In CaH4UO6 the ML-estimated formation enthalpy is -2.18 eV per atom at room temperature.